Estimated by a model fitted to DFT

## alpha-quartz SiO₂ (space group P3₂21), interstitial nitrogen neighboring interstitial fluorine
estimated hybrid DFT (HSE06) results
remark: shallow levels aren't counted
ε(1-/2-) − Ev: 4.99 eV

## Mg1 O1, magnesium-site niobium neighboring magnesium-site gallium
ML-hybrid DFT (HSE06) results
remark: shallow levels aren't counted
ε(0/1-) − Ev: 5.71 eV

## 4H-SiC (space group P6₃mc), silicon antisite on the carbon site neighboring silicon-site gold
surrogate hybrid DFT (HSE06) results
remark: shallow levels aren't counted
ε(1-/2-) − Ev: 2.34 eV

## Al1 N1, interstitial hydrogen neighboring aluminum-site potassium
estimated hybrid DFT (HSE06) results
remark: shallow levels aren't counted
ε(1+/0) − Ev: 1.13 eV

## monoclinic HfO₂, hafnium-site sodium neighboring oxygen-site fluorine
ML-estimated hybrid DFT (HSE06) results
remark: shallow levels aren't counted
ε(1+/0) − Ev: 0.61 eV